ZnBi2GeAs4 [I-4] by ML-r2SCAN -> D_calc 6.4 g/cm3